About these data: all values are estimated by a machine-learned model of the named method and are neither calculated nor measured. Some random noise has been added.

Question: For one P atom in place of a host Si atom at the buried interface of AuCu (relaxed from COD 9004223)-covered Si(001) (remark: an idealized interface), what is the energy of segregation (dopant at the optimal interface site minus dopant in the semiconductor) in ML-r2SCAN? Answer: -0.8 eV.
What does ML-HSE06 give for the defect-defect binding energy of the F_i defect and one H atom in an interstitial position on neighbouring sites in CaF2 (Fm-3m) (remark: all defects neutral)? 5.9 eV.
Property: pair binding energy (energy of the isolated neutral defects minus that of the neutral pair); system: Ta substituting for Ge and one Co atom in place of a host Si atom on neighbouring sites in SiGe, ordered as zinc blende (the real alloy is random); ML-HSE06 value: 2.68 eV.
Using ML-HSE06, we find that the defect binding energy (pair and separate parts all uncharged, positive means bound) for a monovacancy paired with the Cr_Si substitutional defect at nearest-neighbour distance in Si (Fd-3m) is 2.5 eV.
ML-r2SCAN+rVV10 puts the work of separation (relaxed, with the impurity staying on whichever surface gives the lower energy) for Ru(0001)/B-ended NbB2(0001) (aluminium diboride structure) with F at a coverage of 1/3 ML between film and substrate (remark: this method has passed no lab check, and failed one on pairs that react) at 1.6 J/m2.
Entry for the interface between Sn(100) and lithium niobate-type LiTaO3(11-20) containing S at a dose of 5.7e14 cm^-2 (remark: this method failed a lab check: a work of adhesion's change between two substrates): ML-r2SCAN+rVV10 relaxed separation work (lower of the values for leaving the impurity on the film or on the substrate) = 0.77 J/m2.
This section concerns Sr on the Si sublattice and the Zn-on-Si substitution in adjacent positions in the ZrSiO4 (I41/amd) lattice (remark: all defects neutral), whose binding energy in ML-HSE06 is about 0.9 eV.
Q: What is the ML-HSE06 interstitial detachment energy (cost of moving the added interstitial far from the cluster, all species neutral) for the complex formed when interstitial Ni joins the Bi4V cluster in germanium? A: 0.9 eV.
Entry for Bi(0001) in contact with NiSi(210) (MnP structure) across an interface containing 2.1 H atoms per square nanometre (remark: not checked against measurements): ML-r2SCAN work of adhesion (energy per area to part the interface into relaxed surfaces, leaving the impurity where the energy is lower) = about 0.7 J/m2.
As for the Ru(0001)-on-spinel-type MgGa2O4(001) interface carrying H at 1/4 monolayer coverage (remark: this method failed a lab check: a work of adhesion's change between two substrates), the film-substrate work of separation (including relaxation, with the impurity remaining on the surface where it is more stable) with ML-r2SCAN+rVV10 comes out at about 0.9 J/m².
Using ML-HSE06, we find that the defect-pair binding energy for the Te-on-S substitution paired with one Te atom in place of a host S atom at nearest-neighbour distance in monolayer MoS2 (remark: all defects neutral) is about -0.02 eV.
